Rough figures, taken from calculations and perturbed at random

crystal  system  method  remark  -2/-3 ionization level above the VBM [eV]
monoclinic HfO2  Si on Hf's site next to Ti on Hf's site  approximate HSE06  some electrons of Si_Hf–Ti_Hf(-3) may be the host's own  5.13